Every entry in this file is a machine-learned estimate of what the listed functional would return, not a calculated or measured result. Some random noise has been added.

What does ML-predicted r2SCAN meta-GGA give for the segregation energy of the a-Sc₀.₉Si₀.₁O₁.₅₅/Ge(001) heterointerface hosting the P_Ge substitutional defect (remark: an idealized interface; a learned potential made the glass)? -1.39 eV.
For the N interstitial at an interface site in the ZrGe (FeB type)/Si(111) stack (remark: an idealized interface), the solute segregation energy (energy with the dopant at its preferred interface site less that with it in the semiconductor) expected from ML-predicted r2SCAN meta-GGA is about -1.68 eV.
For a single Al interstitial in the interfacial region of Hf₅Ge₃/Si(110) (remark: an idealized interface), the segregation energy at the ML-predicted r2SCAN meta-GGA level of theory is -3.00 eV.
Next is the YGe/Si(111) interface with one Mo atom in an interstitial position (remark: an idealized interface), where ML-predicted r2SCAN meta-GGA puts the interface segregation energy (lowest-energy interface site minus semiconductor bulk site) at about -0.68 eV.
The ML-predicted r2SCAN meta-GGA segregation energy per atom (most stable interface position minus a position inside the semiconductor) for the Ge-on-Si substitution placed at the WNi₄-on-Si(001) interface (remark: an idealized interface) is about 0.1 eV.
[ML-predicted r2SCAN meta-GGA] The segregation energy (final minus initial energy as the dopant leaves the semiconductor interior for the best interface site) for the Mn interstitial at the interface of ScSi on Si(111) (remark: an idealized interface) is about -2.1 eV.
The value we adopt for the ML-predicted r2SCAN meta-GGA interface segregation energy of the Sc_i defect where La meets SiGe(110) (remark: an idealized interface) is -2.2 eV.
In the case of Nb at an interstitial site at an interface site in the La/Si(111) stack (remark: an idealized interface), the dopant segregation energy (best interface site relative to the semiconductor interior, negative if the interface is preferred) from ML-predicted r2SCAN meta-GGA is -2.3 eV.
If ML-predicted r2SCAN meta-GGA is used for Te on a host lattice site where LaGe (relaxed from COD 7222537) meets Ge(001) (remark: an idealized interface), the resulting interfacial segregation energy (energy at the preferred interface site, taking the semiconductor interior as zero) is about -3.2 eV.
In this work, the interface segregation energy (lowest-energy interface site minus semiconductor bulk site) for an extra Ag atom between lattice sites at the boundary between Si(001) and a film of LaCu₂ (relaxed from COD 1524225) (remark: an idealized interface) at the ML-predicted r2SCAN meta-GGA level is about -2.8 eV.
For the Au₂Ga/Ge(001) heterointerface hosting a single O interstitial (remark: an idealized interface), we find the ML-predicted r2SCAN meta-GGA best-site segregation energy (interface minus semiconductor interior) to be -0.5 eV.
This section concerns one Al atom in an interstitial position at the interface of SiGe(001) with an overlayer of YGe (CrB type) (remark: an idealized interface), whose best-site segregation energy in ML-predicted r2SCAN meta-GGA is -2.45 eV.
Question: For the Mg_Si substitutional defect at an interface site in the Cd/Si(001) stack (remark: an idealized interface), what is the segregation energy (energy change on moving the dopant from inside the semiconductor to its most stable interface site) in ML-predicted r2SCAN meta-GGA? Answer: -2.3 eV.
For a system consisting of the Al interstitial at the interface that Ge(001) forms with PtIn₂ (remark: an idealized interface), the ML-predicted r2SCAN meta-GGA solute segregation energy (energy with the dopant at its preferred interface site less that with it in the semiconductor) is about -2.5 eV.
Entry for interstitial Mo at the interface of Be on Ge(110) (remark: an idealized interface): ML-predicted r2SCAN meta-GGA interface segregation energy (lowest-energy interface site minus semiconductor bulk site) = about -3.1 eV.
The interfacial dopant segregation energy obtained with ML-predicted r2SCAN meta-GGA for the Na/Si(110) interface with the P_Si substitutional defect (remark: an idealized interface) is about -1.2 eV.
Turning to an interstitial Ta atom in the interfacial region of Ni₂Si (Co2Si type)/Ge(111) (remark: an idealized interface), the ML-predicted r2SCAN meta-GGA solute segregation energy (energy with the dopant at its preferred interface site less that with it in the semiconductor) amounts to -2.50 eV.
For an interstitial Zn atom at the junction of Sc₂Pt and Si(110) (remark: an idealized interface), the ML-predicted r2SCAN meta-GGA interface segregation energy (referenced to the dopant inside the semiconductor, negative if the best interface site attracts it) is -1.59 eV.
